Machine-learning estimates, not calculations

surrogate r²SCAN+rVV10 gives a VB(010) [Cmcm]/Ca₄Bi₂O(001) [I4/mmm] stack (remark: this method failed a lab check: work of separation) an ideal work of separation (W_sep) of 1.54 J m⁻². surrogate r²SCAN+rVV10 predicts that Fm-3m Co2MnGe(110) on Pnma PtSi(101) has an ideal work of separation (W_sep) of 3.25 J m⁻². surrogate r²SCAN+rVV10 predicts that an AlGaAs₂(112) [P-4m2] [zincblende (110)]/KYS₂(10-14) [R-3m] stack has an ideal work of separation (W_sep) of 0.6 J m⁻². surrogate r²SCAN+rVV10 predicts that a Zr₃AlN(021) [Cmcm]/TiGa₃(001) [I4/mmm] stack has an ideal work of separation (W_sep) of 3.27 J m⁻².